Task: estimate the ML-r2SCAN+rVV10 result for a rhombohedral KSmS$_{2}$(10$\bar{1}$4)/hexagonal SrAs(10$\bar{1}$0) stack (remark: this method failed a lab check).
Answer: work of separation per unit area 0.79 J/m2